Neural-network predictions for real and hypothetical materials (not calculations).

Calculations on CuZnPS4 (I-4) with ML-r2SCAN yield a static dielectric constant of 9.

Calculations on the (10-2) surface of La2IrO6 (P21/c) with ML-r2SCAN yield a surface energy of 0.7 J/m².

With ML-HSE06+SOC, we obtain for In0.4375Ga0.5625As/AlAs0.625P0.375 on InP(001) (remark: this method failed a lab check) an electron barrier from the first layer into the second of 0.4 eV.

With ML-r2SCAN+rVV10 with HSE06 band edges, we obtain for a cubic ScPt(110) contact on hexagonal cadmium selenide (10-10) (remark: this method failed a lab check) an electron barrier of -0.1 eV.

Calculations on YbAuAl2 (R-3m) with ML-r2SCAN yield a shear modulus of 52 GPa.

With ML-r2SCAN, we obtain for amorphous Ga76Al14Tb10 oxynitride with 29% N (remark: a learned potential made the glass) a formation energy of -2.0 eV/atom.

Calculations on a titanium disilicide (010) (Fddd) contact on tetragonal tungsten trioxide (001) with ML-r2SCAN+rVV10 with HSE06 band edges (remark: this method failed a lab check) yield an electron barrier of -0.8 eV.

Calculations on P-3m1 SrMg2Bi2(0001) on R-3m Bi4Te3(10-14) with ML-r2SCAN+rVV10 with HSE06 band edges yield a valence offset (film less substrate) of 0.3 eV.

Calculations on H in Pt at 500 K with ML-r2SCAN yield a free energy of segregation to grain boundaries of -0.2 eV.

With ML-r2SCAN, we obtain for Ho2V2C3 (C2/m) (remark: 4f levels left out) a predicted band gap of 0.0 eV.

Calculations on crystalline Mo3Nb on amorphous ZrO2 with 4.5 O/nm² between them with ML-r2SCAN (remark: a learned potential made the glass; this method failed a lab check) yield an effective work function of 4.1 eV.

Calculations on a rhombohedral Sb2Te2Se(0001)/cubic silicon(111) stack, lattice match 3 with ML-r2SCAN+rVV10 with HSE06 band edges yield a valence offset (film less substrate) of 0.3 eV.

With ML-HSE06, we obtain for K2BaYSe3Br (P2_1/m) a predicted band gap of 2.9 eV.

Calculations on LaAsS4 (C2/m) with ML-r2SCAN+rVV10 yield a predicted band gap of 1.6 eV.

With ML-r2SCAN, we obtain for crystalline Ti3VN4 on top of amorphous hafnium oxide (remark: a learned potential made the glass; this method failed a lab check) an effective work function of 3.8 eV.

Calculations on Rb3Pb2F5Cl2 (I4/mmm) with ML-r2SCAN+rVV10 yield a hole mass of 0.7 m_e.

With ML-r2SCAN+rVV10, we obtain for C29H29IO8Cr2 (P1) a mean electron effective mass of 19 electron masses.

With ML-r2SCAN, we obtain for Cd3Co on amorphous SiO2 (remark: a learned potential made the glass; this method failed a lab check) an effective work function of 3.8 eV.

Calculations on the indium self-interstitial (In_i) in InSb (P6_3mc) (in the growth that favours it most) with ML-r2SCAN+rVV10 with HSE06 band edges (remark: further charges may be stable) yield a formation energy with Fermi level in mid gap of 1.0 eV.

Calculations on a-In0.2Ge0.03Te0.77 with ML-r2SCAN+rVV10 (remark: a learned potential made the glass) yield a density of 5.8 g/cm³.

With ML-r2SCAN+rVV10, we obtain for C32H20Br4N6NiS4 (P-1) (remark: without LO-TO splitting) a highest zone-center phonon frequency of 3316 cm⁻¹.

Calculations on SrScC (C2/m) with ML-r2SCAN+rVV10 yield a bulk modulus of 37 GPa.

With ML-r2SCAN, we obtain for the (201) surface of ScNiRuZn (Pmmm) a work function of 4.1 eV.

Calculations on the potassium tantalate/Sr0.5Ca0.5ZrO3 interface on AgTaO3(001) with an ML model of a dielectric-dependent hybrid+SOC (remark: this method failed a lab check) yield an electron barrier from the first layer into the second of 2.0 eV.

Calculations on Sr4P6O19 (P-1) with ML-r2SCAN yield a static dielectric constant of 9.

Calculations on a-Si0.84Al0.16O1.92 with ML-r2SCAN (remark: a learned potential made the glass) yield a predicted gap with tail states of 5.1 eV.

Calculations on SrZnOTe (C2/c) with ML-r2SCAN yield a formation energy of -1.8 eV per atom.

With ML-r2SCAN, we obtain for a dilute Ru impurity in Mn (P4_132) a heat of solution from its element of -0.6 eV.

With ML-r2SCAN+rVV10, we obtain for C6H8CdN10O4 (C2/c) a formation energy of -0.2 eV per atom.

Calculations on a-Ga0.09Al0.05As0.44Te0.42 with ML-r2SCAN+D3 (remark: a learned potential made the glass) yield a formation energy of 0.0 eV/atom.

Calculations on CaGaNi2Ir (Amm2) with ML-r2SCAN yield a predicted band gap of 0.0 eV.

Calculations on a-Si0.47In0.27Al0.18La0.08O1.73 with ML-r2SCAN+rVV10 (remark: a learned potential made the glass) yield a Young's modulus of 85 GPa.